Machine-learning estimates, not calculations

{"compound": "I-43d Y2C3(110) on P-6m2 MoC(10-10)", "method": "ML-predicted r2SCAN+rVV10", "work of separation [J/m²]": 3.25}
{"compound": "Pmn2_1 WTe2(001) on top of R-3 CrI3(0001)", "method": "ML-predicted r2SCAN+rVV10", "remark": "this method failed a lab check: work of separation", "work of separation [J/m²]": 0.28}
{"compound": "Pm-3m CoAl(100) on I4mm BaSrTi2O6(110) [perovskite (100)]", "method": "ML-predicted r2SCAN+rVV10", "remark": "this method failed a lab check: work of separation", "work of separation [J/m²]": 4.31}
{"compound": "P63/mmc Ho(0001) on Imma MgB7(001)", "method": "ML-predicted r2SCAN+rVV10", "remark": "this method failed a lab check: work of separation", "work of separation [J/m²]": 3.66}
{"compound": "Pm-3m TmAu(111) on top of R-3m Bi3Se4(0001)", "method": "ML-predicted r2SCAN+rVV10", "work of separation [J/m²]": 2.53}
{"compound": "I4/mcm Hf2Si(101) on top of C2/m NbAs2(20-1)", "method": "ML-predicted r2SCAN+rVV10", "work of separation [J/m²]": 3.01}
{"compound": "I4/mmm ZrH2(101) on top of I-42m Ag2ZnSnS4(001)", "method": "ML-predicted r2SCAN+rVV10", "remark": "this method failed a lab check: work of separation", "work of separation [J/m²]": 1}
{"compound": "Fm-3m Pb(100) on Immm K2PtS2(001)", "method": "ML-predicted r2SCAN+rVV10", "remark": "this method failed a lab check: work of separation", "work of separation [J/m²]": 0.42}
{"compound": "P6_3/mmc Os(10-11) on top of P-43m Cu3VSe4(100)", "method": "ML-predicted r2SCAN+rVV10", "remark": "this method failed a lab check: work of separation", "work of separation [J/m²]": 1.84}
{"compound": "Im-3m W(100) on top of Cmcm TiSi2(001)", "method": "ML-predicted r2SCAN+rVV10", "work of separation [J/m²]": 4.69}
{"compound": "I4/mmm Ca2ZnN2(110) on top of I4_1/a CaZnF4(101)", "method": "ML-predicted r2SCAN+rVV10", "work of separation [J/m²]": 1.88}
{"compound": "P63/mcm Y5Ge3(0001) on Fddd TiSi2(010)", "method": "ML-predicted r2SCAN+rVV10", "work of separation [J/m²]": 2.9}
{"compound": "Ag(111) in contact with Mg-terminated MgB2(0001) (aluminium diboride type)", "method": "ML-predicted r2SCAN+rVV10", "remark": "this method has passed no lab check, and failed one on pairs that react", "work of separation [J/m²]": 2.3}
{"compound": "Fm-3m Cu(111) on top of Fd-3m MgCu2(111)", "method": "ML-predicted r2SCAN+rVV10", "work of separation [J/m²]": 3.41}
{"compound": "Pm-3m FeCo(110) on top of P6_3/mmc K3As(10-10)", "method": "ML-predicted r2SCAN+rVV10", "remark": "this method failed a lab check: work of separation", "work of separation [J/m²]": 0.6}
{"compound": "P-4m2 InGaSb2(112) [zincblende (110)] on top of Fm-3m KI(110)", "method": "ML-predicted r2SCAN+rVV10", "work of separation [J/m²]": 0.2}